compound; functional; remark; interfacial work of separation [J/m2]
zinc blende-type BAs(110)/CuAu(101) interface; ML-r²SCAN+rVV10; this method failed a lab check; 1.77
TaN(11−20) (ε-TaN type)/AgMg(110) interface; ML-r²SCAN+rVV10; this method failed a lab check; 1.57
TiSi2(001) (C49 type)/CuZn(110) interface; ML-r²SCAN+rVV10; this method failed a lab check; 2.65
rutile-type IrO2(101)/Al3Sc(111) interface; ML-r²SCAN+rVV10; this method failed a lab check; 4.34